Surrogate-model predictions

* cubic CoGa(110) grown on ε-Cu15Si4(110): estimated r2SCAN+rVV10 work of separation (WoS) 2.86 J/m2
* AgMg(110) coating on β-gallia-type Al2O3(100): estimated r2SCAN+rVV10 (remark: this method failed a lab check: a work of adhesion's change between two substrates) interfacial cleavage energy 0.54 J/m2
* γ-Mg2GeO4(111) grown on orthorhombic CsCuO(110): estimated r2SCAN+rVV10 work of separation (WoS) 0.84 J/m2
* cubic ScAs(100) grown on cubic HfW2(111): estimated r2SCAN+rVV10 work of separation (WoS) 3.05 J/m2
* hexagonal YB2(11-20) grown on cubic LaRh2(100): estimated r2SCAN+rVV10 work of separation (WoS) 3.15 J/m2
* cubic TiC(100) grown on orthorhombic RuSb2(101): estimated r2SCAN+rVV10 (remark: this method failed a lab check: work of separation) work of separation (WoS) 1.76 J/m2
* orthorhombic ScGe(111) grown on orthorhombic CsO(011): estimated r2SCAN+rVV10 (remark: this method failed a lab check: work of separation) work of separation (WoS) 0.38 J/m2
* Na(110) on HfN(001) (rock salt structure): estimated r2SCAN+rVV10 (remark: this method has passed no lab check, and failed one on pairs that react) interfacial cleavage energy 0.81 J/m2
* orthorhombic PtGe(001) grown on orthorhombic WTe2(001): estimated r2SCAN+rVV10 work of separation (WoS) 0.51 J/m2
* orthorhombic SrSnO3(001) grown on γ-Mg2GeO4(110): estimated r2SCAN+rVV10 work of separation (WoS) 3.14 J/m2
* body-centered cubic Na(110) grown on cubic CdF2(110): estimated r2SCAN+rVV10 (remark: this method failed a lab check: work of separation) work of separation (WoS) 1.6 J/m2
* hexagonal Sr(0001) grown on cubic Si(110): estimated r2SCAN+rVV10 (remark: this method failed a lab check: work of separation) work of separation (WoS) 2.1 J/m2